Learned estimates of DFT results for possibly hypothetical materials.

At the ML-r2SCAN+rVV10 level, Ir(001) on Si3N4(0001) (α-silicon nitride structure) (remark: this method failed a lab check) shows an interface separation energy of 2.79 J/m^2.
At the ML-r2SCAN+rVV10 level, Ir(001) on SnO(001) (litharge structure) (remark: this method failed a lab check) shows an interface separation energy of 2.65 J/m^2.
According to ML-r2SCAN+rVV10, the Ta2C(01−12) (anti-CdI2 structure)/Cd(0001) interface (remark: this method failed a lab check) has an interface separation energy of 2.52 J/m^2.
According to ML-r2SCAN+rVV10, the TiSi2(001) (C54 structure)/Bi(0001) interface (remark: this method failed a lab check) has an interface separation energy of 0.86 J/m^2.
At the ML-r2SCAN+rVV10 level, the Al-terminated Ta2AlC(0001) (211 MAX structure)/Ba(110) interface (remark: this method failed a lab check) shows an interface separation energy of 1.68 J/m^2.
According to ML-r2SCAN+rVV10, Sb(0001) on LiCl(110) (rock salt structure) (remark: this method failed a lab check) has an interface separation energy of 0.22 J/m^2.
According to ML-r2SCAN+rVV10, Al3Sc(111) on C-ended WC(0001) (tungsten carbide structure) (remark: this method failed a lab check) has an interface separation energy of 5.41 J/m^2.
At the ML-r2SCAN+rVV10 level, Cu3Au(111) on MgCO3(10−14) (calcite structure) (remark: this method failed a lab check) shows an interface separation energy of 0.48 J/m^2.
According to ML-r2SCAN+rVV10, the Sc2Si2O7(110) (thortveitite structure)/Na(110) interface (remark: this method failed a lab check) has an interface separation energy of 0.52 J/m^2.
At the ML-r2SCAN+rVV10 level, the LiGaO2(100) (β-NaFeO2 structure)/TiN(001) interface (remark: this method failed a lab check) shows an interface separation energy of 1.96 J/m^2.
According to ML-r2SCAN+rVV10, CoAl(110) on VSi-ended V3Si(001) (A15 structure) (remark: this method failed a lab check) has an interface separation energy of 4.11 J/m^2.
At the ML-r2SCAN+rVV10 level, the Ga2O3(0001) (corundum structure)/Ag(001) interface (remark: this method failed a lab check) shows an interface separation energy of 1.08 J/m^2.
According to ML-r2SCAN+rVV10, Ca(111) on NiSi2(111) (fluorite structure) (remark: this method failed a lab check) has an interface separation energy of 2.35 J/m^2.
At the ML-r2SCAN+rVV10 level, the RuO2(100) (rutile structure)/Ga(010) interface (remark: this method failed a lab check) shows an interface separation energy of 2.34 J/m^2.
At the ML-r2SCAN+rVV10 level, Sn(100) on In2O3(0001) (corundum structure) (remark: this method failed a lab check) shows an interface separation energy of 1.02 J/m^2.
According to ML-r2SCAN+rVV10, Pd(001) on MgB-ended MgB2(10−14) (aluminium diboride structure) (remark: this method failed a lab check) has an interface separation energy of 3.76 J/m^2.
At the ML-r2SCAN+rVV10 level, the VN(110) (rock salt structure)/Sn(100) interface (remark: this method failed a lab check) shows an interface separation energy of 1.78 J/m^2.
At the ML-r2SCAN+rVV10 level, the NaF(110) (rock salt structure)/CuAu(101) interface (remark: this method failed a lab check) shows an interface separation energy of 0.55 J/m^2.
At the ML-r2SCAN+rVV10 level, the TiSi2(010) (C49 structure)/Na(110) interface (remark: this method failed a lab check) shows an interface separation energy of 1.13 J/m^2.
At the ML-r2SCAN+rVV10 level, the PtSi(011) (MnP structure)/TiAl(101) interface (remark: this method failed a lab check) shows an interface separation energy of 3.04 J/m^2.
At the ML-r2SCAN+rVV10 level, the ZnO(11−20) (wurtzite structure)/Pb(001) interface (remark: this method failed a lab check) shows an interface separation energy of 0.66 J/m^2.
According to ML-r2SCAN+rVV10, the BaWO4(001) (scheelite structure)/Os(0001) interface (remark: this method failed a lab check) has an interface separation energy of 0.86 J/m^2.
According to ML-r2SCAN+rVV10, the TiO2-terminated BaTiO3(001) (cubic perovskite structure)/Pb(111) interface (remark: this method failed a lab check) has an interface separation energy of 0.63 J/m^2.
According to ML-r2SCAN+rVV10, the MoSi-terminated Mo3Si(001) (A15 structure)/Pt(001) interface (remark: this method failed a lab check) has an interface separation energy of 4.99 J/m^2.
According to ML-r2SCAN+rVV10, Ni(111) on TaN-ended Ta2N(−12−11) (ε-Fe2N structure) (remark: this method failed a lab check) has an interface separation energy of 4.45 J/m^2.
At the ML-r2SCAN+rVV10 level, the LiGaO2(010) (β-NaFeO2 structure)/Cr(110) interface (remark: this method failed a lab check) shows an interface separation energy of 2.20 J/m^2.
At the ML-r2SCAN+rVV10 level, the K-terminated KMgF3(001) (cubic perovskite structure)/Pd(111) interface (remark: this method failed a lab check) shows an interface separation energy of 0.42 J/m^2.
According to ML-r2SCAN+rVV10, the Ti2N(111) (anti-rutile structure)/Ni(001) interface (remark: this method failed a lab check) has an interface separation energy of 3.91 J/m^2.
At the ML-r2SCAN+rVV10 level, the La2SiO5(−101) (X1 oxyorthosilicate structure)/Al(001) interface (remark: this method failed a lab check) shows an interface separation energy of 0.95 J/m^2.
According to ML-r2SCAN+rVV10, the ZrSiO4(101) (zircon structure)/K(110) interface (remark: this method failed a lab check) has an interface separation energy of 0.86 J/m^2.
According to ML-r2SCAN+rVV10, the W5Si3(101) (W5Si3 structure)/Ag(111) interface (remark: this method failed a lab check) has an interface separation energy of 2.50 J/m^2.
According to ML-r2SCAN+rVV10, the AlF3(01−12) (rhombohedral trifluoride structure)/Pb(111) interface (remark: this method failed a lab check) has an interface separation energy of 0.24 J/m^2.